Estimated by a model fitted to DFT

Task: estimate the ML-estimated r²SCAN+rVV10 result for a Ti₃Se₄(10-10) [P6₃/m]/YZn(110) [Pm-3m] stack.
Answer: work of separation (WoS) 1.93 J/m²

Task: estimate the ML-estimated r²SCAN+rVV10 result for an Au(100) [Fm-3m]/Ti₃AlN(100) [Pm-3m] stack.
Answer: work of separation (WoS) 3.79 J/m²

Task: estimate the ML-estimated r²SCAN+rVV10 result for an Ag₃Sn(001) [Pmmn]/W(100) [Im-3m] stack.
Answer: work of separation (WoS) 3.43 J/m²

Task: estimate the ML-estimated r²SCAN+rVV10 result for P6/mmm ThNi2(0001) on Pnma Cr3C(010).
Answer: work of separation (WoS) 5.53 J/m²

Q: What does ML-estimated r²SCAN+rVV10 give for CuPd(110) on VC(110) (rock salt structure) (remark: this method has passed no lab check, and failed one on pairs that react)?
A: The interfacial cleavage energy is 3.91 J/m².

Q: What does ML-estimated r²SCAN+rVV10 give for a Ti(0001) [P6₃/mmc]/PrPt₂(110) [Fd-3m] stack?
A: The work of separation (WoS) is 4.22 J/m².

Q: What does ML-estimated r²SCAN+rVV10 give for a BaAg₅(0001) [P6/mmm]/Tc(0001) [P6₃/mmc] stack?
A: The work of separation (WoS) is 2.62 J/m².

Task: estimate the ML-estimated r²SCAN+rVV10 result for a CaO(100) [Fm-3m]/ScAuSn(100) [F-43m] stack.
Answer: work of separation (WoS) 0.67 J/m²

Task: estimate the ML-estimated r²SCAN+rVV10 result for P63/mmc Hf(10-10) on Pnma TcP3(100) (remark: this method failed a lab check: work of separation).
Answer: work of separation (WoS) 4.96 J/m²

Q: What does ML-estimated r²SCAN+rVV10 give for a C(110) [Fd-3m]/CaO₂H₂(0001) [P-3m1] stack?
A: The work of separation (WoS) is 0.48 J/m².

Q: What does ML-estimated r²SCAN+rVV10 give for a LaNi₂(100) [Fd-3m]/W(100) [Pm-3n] stack?
A: The work of separation (WoS) is 4.61 J/m².

Q: What does ML-estimated r²SCAN+rVV10 give for Im-3m Li(100) on Fm-3m Co2FeAl(100)?
A: The work of separation (WoS) is 2.55 J/m².